Estimates from a network trained on simulations for materials that may not exist (not simulated directly):

With ML-r²SCAN, we obtain for BaLu₂PdO₅ (Pnma, No. 62) (at 300 kelvin) a lattice thermal conductivity at a grain size of 100 nm of 2.16 W/m-K. With ML-r2SCAN+rVV10 and r2SCAN, we obtain for Ag₂₁Sb₇PbSe₁₄S₁₆ (Pm, No. 6) a maximum longitudinal piezoelectric strain coefficient of 10.7 pC/N. With ML-r²SCAN, we obtain for Y₄WZn₃ (P4/mmm, No. 123) a position of the lowest plasmon resonance of 13.2 eV. Calculations on BaCu₂SnSeS₃ (P1, No. 1) with ML-r2SCAN+rVV10 and r2SCAN yield a maximum longitudinal piezoelectric strain coefficient of 8.4 pC/N. Calculations on Ru₇Mg₂Si₂ (C2/m, No. 12) with ML-r²SCAN yield an absorption cross section per unit volume of a small sphere in water from 400 to 700 nm of 9.9 μm²/μm³. Calculations on Sc₄Cu₃Bi₈ (P-4m2, No. 115) with ML-r2SCAN+rVV10 yield a reflection dip wavelength λ_dip of 573 nm. With ML-r2SCAN+rVV10 and r2SCAN, we obtain for SbOS₅ (P-1, No. 2) an intensity of the strongest IR band of 562 km/mol. Calculations on BaCeWN₄ (P2₁/m, No. 11) with ML-r2SCAN shifted to the HSE06 gap yield a direct absorption edge (α = 10 μm⁻¹) of 2.82 eV.